Calculated results with some random noise added

With approximate HSE, we obtain for O vacancy in HfZrO4 [Pc] (an ordered alloy) a transition level above valence band (+2/+1) of 3.8 eV. With approximate HSE, we obtain for a H–O defect pair (H_i–O_i) in monoclinic zirconia a transition level above valence band (+1/-1) of 2.3 eV. With approximate HSE, we obtain for the S vacancy (V_S) in molybdenite (molybdenum disulfide) [P6_3/mmc] a transition level above valence band (-1/-2) of 1.15 eV. Calculations on the B vacancy (V_B) in c-boron nitride with approximate HSE yield a transition level above valence band (+1/0) of 0.51 eV. Calculations on an O–vacancy defect pair (O_N–V_Si) in β-silicon nitride [P6_3/m] with approximate HSE (remark: the host may rearrange around O_N–v_Si(-1); O_N–v_Si can rearrange into a lower defect) yield a transition level above valence band (-1/-3) of 2.64 eV. Calculations on N on O's site next to a vacancy of O in Cu2O [Pn-3m] with approximate HSE (remark: at or just beyond a band edge in HSE06) yield a transition level above valence band (+1/0) of 0.15 eV. With approximate HSE, we obtain for Li replacing Ga (Li_Ga) in wurtzite gallium nitride [P6_3mc] a transition level above valence band (+1/0) of 0.52 eV. Calculations on Ca on Al's site next to Zr on Al's site in wurtzite AlN [P63mc] with approximate HSE (remark: at or just beyond a band edge in HSE06) yield a transition level above valence band (-1/-2) of 5.35 eV. Calculations on a vacancy–H defect pair (V_Hf–H_i) in monoclinic hafnium oxide with approximate HSE (remark: the host may rearrange around v_Hf–H_i(-5); v_Hf–H_i(-5) may not be converged) yield a transition level above valence band (-3/-5) of 5.52 eV. Calculations on a S–C defect pair (S_C–C_i) in 4H-silicon carbide with approximate HSE (remark: S_C–C_i(+2) is lower with its parts further apart) yield a transition level above valence band (+2/+1) of 1.33 eV. With approximate HSE, we obtain for a Li–Zn defect pair (Li_Ga–Zn_Ga) in β-gallium oxide [C2/m] a transition level above valence band (-1/-2) of 1.71 eV. With approximate HSE, we obtain for Mg on Si's site next to N on O's site in α-quartz SiO2 [P3221] (remark: Mg_Si–N_O can rearrange into a lower defect) a transition level above valence band (+2/+1) of 2.06 eV.